Surrogate-model predictions

1. Ta₂C(0001)–Bi(0001) interface: estimated r²SCAN+rVV10 (remark: this method has passed no lab check, and failed one on pairs that react) W_sep 1.96 J m-2
2. film of P4/mmm MnIr(112) on Pm-3m HoMg(100): estimated r²SCAN+rVV10 W_sep 3.55 J m-2
3. MgF₂(100)–CoAl(110) interface: estimated r²SCAN+rVV10 (remark: this method failed a lab check: a work of adhesion's change between two substrates) W_sep 0.4 J m-2
4. P213 RhSi(110) on Pm-3m ScRh3(110): estimated r²SCAN+rVV10 W_sep 4.3 J m-2
5. film of Fm-3m ZrC(100) on P4/nmm AcOCl(001): estimated r²SCAN+rVV10 (remark: this method failed a lab check: work of separation) W_sep 0.39 J m-2
6. Sb(0001) on Ti-ended Ti5Si3(10−11) (Mn5Si3 structure): estimated r²SCAN+rVV10 (remark: this method has passed no lab check, and failed one on pairs that react) W_sep 1.88 J m-2
7. film of P-3m1 SiTe₂(01-11) on Fm-3m Co₂MnSi(110): estimated r²SCAN+rVV10 W_sep 1.83 J m-2
8. film of P6₃/m Ba₄Ta₂O₉(0001) on Pnnm FeAs₂(001): estimated r²SCAN+rVV10 W_sep 0.54 J m-2
9. Mo-terminated Mo₃Si(110)–Ni(001) interface: estimated r²SCAN+rVV10 (remark: this method has passed no lab check, and failed one on pairs that react) W_sep 4.85 J m-2
10. P213 RhSi(110) on Fm-3m LaSb(100): estimated r²SCAN+rVV10 W_sep 1.51 J m-2
11. film of P4₁2₁2 Ti₅Si₄(001) on Pm-3m FeCo(110): estimated r²SCAN+rVV10 W_sep 3.81 J m-2
12. Bi₂O₃(010)–RuAl(110) interface: estimated r²SCAN+rVV10 (remark: this method failed a lab check: a work of adhesion's change between two substrates) W_sep 1.18 J m-2